compound	functional	remark	electron barrier [eV]
InSb covered by amorphous Ta0.7Sc0.3O2.2	ML-r²SCAN with hybrid band edges	a learned potential made the glass; this method failed a lab check	2.63
orthorhombic Cu2SnTe3(010) on top of trigonal SiO2(10-11), lattice match 2	ML-r²SCAN+rVV10 with HSE06 band edges	this method failed a lab check	3.55